{"formula": "ZnInPSe", "sg": "R3m", "case": "(11-20)-oriented surface", "xc": "ML-r2SCAN+rVV10", "surface formation energy [J/m^2]": 0.68}
{"formula": "Y4Ga3Fe4Sn9", "sg": "P-4m2", "case": "(210)-oriented surface", "xc": "ML-r2SCAN", "surface formation energy [J/m^2]": 0.86}